Surrogate-model predictions

| formula | method | remark | work of separation [J/m²] |
|---|---|---|---|
| Cmcm NaAlF4(010) on Pnma Ca2SiO4(010) | ML-predicted r2SCAN+rVV10 | - | 0.79 |
| rock-salt NdSb(100)/rhombohedral Ca₂AsI(101̄4) interface | ML-predicted r2SCAN+rVV10 | this method failed a lab check: work of separation | 0.92 |